ML estimates for known or invented materials (not first-principles results).

Crystal & Functional & Remark & Work of separation W_sep [J/m²] \\
\hline
PbF2 (111) [Fm-3m]/Ba2BiSbO6 (11-20) [R-3] & ML-r2SCAN+rVV10 & this method failed a lab check & 0.92 \\
HfSi2 (021) [Cmcm]/CaAgAs (10-10) [P-62m] & ML-r2SCAN+rVV10 & this method failed a lab check & 1.81 \\
Ca3SiO (001) [Pnma]/LaInO3 (100) [Pnma] & ML-r2SCAN+rVV10 & this method failed a lab check & 1.59 \\
Sn (110) [I41/amd]/Zn2SnO4 (001) [Imma] [spinel (100)], fit 2 & ML-r2SCAN+rVV10 & this method failed a lab check & 1.17 \\
Sr3P2O8 (01-15) [R-3m]/HfO2 (100) [P42/nmc], fit 3 & ML-r2SCAN+rVV10 & this method failed a lab check & 1.56 \\
BaNbO3 (110) [Pm-3m]/HfS2 (0001) [P-3m1] & ML-r2SCAN+rVV10 & this method failed a lab check & 0.84 \\
In (001) [I4/mmm]/Bi2TeO6 (010) [Cmce] & ML-r2SCAN+rVV10 & this method failed a lab check & 1.45 \\
CaF2 (111) [Fm-3m]/Na5NpO6 (010) [C2/m] & ML-r2SCAN+rVV10 & this method failed a lab check & 0.69 \\